ML-r2SCAN gives FeRu6B (iron ruthenium boride) [P4/mmm] a modulus of elasticity of 339 GPa.

ML-r2SCAN+U predicts that Gd3Cu2Al3O12 [Ia-3d] has a modulus of elasticity of 228 GPa.

ML-r2SCAN+rVV10 predicts that MgVO2 (magnesium vanadium oxide) [Pmma] has a modulus of elasticity of 286 GPa.

ML-r2SCAN predicts that Li3ZrSeBrF4 [I4mm] has a modulus of elasticity of 46.1 GPa.

ML-r2SCAN predicts that Pb6InSb (lead indium antimonide) [P4/mmm] has a modulus of elasticity of 22.7 GPa.

ML-r2SCAN predicts that KH [Fm-3m] has a modulus of elasticity of 26.9 GPa.

ML-r2SCAN predicts that NiAuSn intermetallic [Pnma] has a modulus of elasticity of 94 GPa.

ML-r2SCAN predicts that Er2CdTe4 [Fd-3m] has a modulus of elasticity of 42.2 GPa.